Properties predicted by machine learning for known or invented materials

ML-HSE06 + spin-orbit coupling gives the AlAs1−xSbx (x = 0.8125)/InxGa1−xAs (x = 0.9375) interface, pseudomorphic on In0.9375Ga0.0625As(001) (remark: this method failed a lab check) an electron barrier from AlAs0.1875Sb0.8125 into In0.9375Ga0.0625As of -1.29 eV.
ML-hybrid DFT (HSE06) predicts that triclinic RaMg7Al14In2Tc8As32 [P-1] has a predicted band gap of 0.85 eV.
ML-DFT (r2SCAN) predicts that neutral V_Ba in monoclinic BaCaPdO3 [C2/m] (Ba-rich) has a ΔEf of 6.80 eV.
ML-HSE06 + spin-orbit coupling gives the InP/InAs1−xPx (x = 0.0625) interface, pseudomorphic on In0.375Al0.625As(001) (remark: this method failed a lab check) a hole barrier from InP into InAs0.9375P0.0625 of -0.58 eV.